Estimates for ideal, clean interfaces

Im-3m Na(100) on Pm-3m YPt3(110) by ML-r2SCAN+rVV10 => W_sep 2.24 J/m²
double perovskite Ca₃WO₆(010) on top of α-NdB₃O₆(101̄) by ML-r2SCAN+rVV10 => W_sep 1.09 J/m²
P63/mmc Cd(10-11) on Fm-3m Ca(100) by ML-r2SCAN+rVV10 => W_sep 1.62 J/m²
I4/mcm Mo5Ge3(110) on Pbcn V2C(110) by ML-r2SCAN+rVV10 => W_sep 4.99 J/m²
P63/mmc Os(0001) on I4/mcm Ni2B(110) by ML-r2SCAN+rVV10 => W_sep 4.81 J/m²
Pt(001)–V-terminated 211 MAX-structured V₂AlC(0001) interface by ML-r2SCAN+rVV10 (remark: this method has passed no lab check, and failed one on pairs that react) => W_sep 6.11 J/m²
tetragonal WSi₂(101) on top of B2 SmRh(111) by ML-r2SCAN+rVV10 => W_sep 3.71 J/m²
cubic TaN(100) on top of cubic TiRu(111) by ML-r2SCAN+rVV10 => W_sep 3.62 J/m²
I4/mmm NbPd3(101) on Pnma BiCuS2(001) by ML-r2SCAN+rVV10 (remark: this method failed a lab check: work of separation) => W_sep 3.05 J/m²
I-4 Ni3P(101) on P6/mmm ZrB2(10-11) by ML-r2SCAN+rVV10 => W_sep 3.85 J/m²
monoclinic TaSb₂(001) on top of cubic ZrOS(110) by ML-r2SCAN+rVV10 (remark: this method failed a lab check: work of separation) => W_sep 1.73 J/m²
V(110)–Sc-terminated aluminium diboride-structured ScB₂(112̄1) interface by ML-r2SCAN+rVV10 (remark: this method has passed no lab check, and failed one on pairs that react) => W_sep 3.15 J/m²
cubic Mo₃Si(100) on top of cubic Ge(111) by ML-r2SCAN+rVV10 (remark: this method failed a lab check: work of separation) => W_sep 3.15 J/m²
cubic MgAg(100) on top of orthorhombic LaRh(010) by ML-r2SCAN+rVV10 => W_sep 1.61 J/m²
orthorhombic HfGeTe₄(010) on top of orthorhombic Bi₂SiO₅(100) by ML-r2SCAN+rVV10 => W_sep 0.16 J/m²
tetragonal Zr₂Ni(211) on top of hexagonal MoTe₂(0001) by ML-r2SCAN+rVV10 (remark: this method failed a lab check: work of separation) => W_sep 1.38 J/m²